Pm-3m LaMg(100) on P42/mnm MoO2(101) was studied in ML-r²SCAN+rVV10 (remark: this method failed a lab check), where its ideal work of separation equals 3.30 J/m^2.

ReTeS (F-43m, cubic) was studied in ML-r²SCAN+rVV10, where its ΔEf equals -0.34 eV per atom.

the InAs0.75P0.25/In0.25Al0.75As0.75Sb0.25 heterojunction, coherently strained to (001)-oriented InAs was studied in ML-HSE06+SOC (remark: this method failed a lab check), where its valence band offset of InAs0.75P0.25 with respect to In0.25Al0.75As0.75Sb0.25 equals -0.10 eV.

Dilute-limit As incorporation in Mn (Pm-3n, cubic) was studied in ML-r2SCAN, where its enthalpy of dissolution of the solute from its elemental form equals -0.59 eV.

Cd6Al2Mg3SiS12 (P2_1, monoclinic) was studied in ML-r²SCAN+rVV10, where its κL (avg., isotopically pure, 300 K, r2SCAN-BTE) equals 2.93 W/m·K.

A (101) slab of Ga2Si3Ag10Sn3 (Immm, orthorhombic) was studied in ML-r2SCAN, where its surface energy equals 0.62 J/m^2.

YIr6Ge3Zr (P-6m2, hexagonal) was studied in ML-r2SCAN, where its bulk elastic modulus equals 233 GPa.

Within ML-r2SCAN, Sr and Sn on each other's sites in SrSn(PO4)2 (C2/m) (charge: 0) is found to have a swap energy ΔE_swap for two nearby atoms of 5.04 eV.

Within ML-r²SCAN+rVV10, amorphous Al26Te8.3Hf3.4O62.3 (remark: a learned potential made the glass) is found to have a formation energy relative to the pure elements of -2.76 eV per atom.

Within ML-HSE06, the (001) surface of ClO2F (P212121) (from the bulk band edges) is found to have an ionization potential (IP) of 9.69 eV.

Within ML-r2SCAN, a stack with a mixed oxide of molybdenum (75%) and protactinium (25%) between amorphous SiO2 and amorphous HfO2 (remark: a learned potential made the glass; this method failed a lab check; the HfO2 is largely crystalline) is found to have a Vt shift of -0.256 V.

Within ML-r²SCAN+rVV10 with HSE06 band edges, N_i in GeN (P6_3/mmc, hexagonal) (remark: further charges may be stable) is found to have a (0/1−) acceptor level above the valence band of 0.95 eV.

Pm-3m ZrRh3(110) on Pm-3m PbTiO3(100) was studied in ML-r²SCAN+rVV10 with HSE06 band edges (remark: this method failed a lab check), where its n-type SBH equals 0.36 eV.

Within ML-r²SCAN+rVV10, C14H10Cl2N2O (P-1, triclinic) is found to have a valence-band hole effective mass of 8.1 mₑ.

amorphous Sn29.4In4.8O65.9 was studied in ML-r2SCAN (remark: a learned potential made the glass), where its static dielectric constant ε0 equals 14.9.

Ni8GaZnAl2 (P6_3/mmc, hexagonal) was studied in ML-r2SCAN, where its G-modulus equals 78 GPa.